Neural-network predictions for known or invented materials (not calculations):

We ran ML-r2SCAN+rVV10 on orthorhombic Cr1 Ga1 Te3 [Pnma] and found that its separation of the two highest valence bands in the VBM spin channel is 0.01 eV.
When orthorhombic Co1 F4 Mg1 [Cmmm] is calculated with ML-r2SCAN+U, the separation of the two highest valence bands in the VBM spin channel is 0.08 eV.
When tetragonal Cu3 Gd1 O8 Pb2 Sr2 [P4/mmm] is calculated with ML-r²SCAN, the separation of the two highest valence bands in the VBM spin channel is 0.00 eV.
We ran ML-r2SCAN+U on Lu2V2O7 [Fd-3m] and found that its separation of the two highest valence bands in the VBM spin channel is 0.00 eV.
When monoclinic As2 Ba1 Ni1 O8 Sr1 [C2/m] is calculated with ML-r²SCAN, the separation of the two highest valence bands in the VBM spin channel is 0.01 eV.
We ran ML-r2SCAN+rVV10 on monoclinic Ca2 Se6 Tl3 U1 [C2/m] and found that its separation of the two highest valence bands in the VBM spin channel is 0.18 eV.
We ran ML-r2SCAN+U on TlNiInI6 [P21/c] and found that its separation of the two highest valence bands in the VBM spin channel is 0.01 eV.
When trigonal Br6 Co1 Ge1 Te1 [P-31c] is calculated with ML-r2SCAN+U, the separation of the two highest valence bands in the VBM spin channel is 0.00 eV.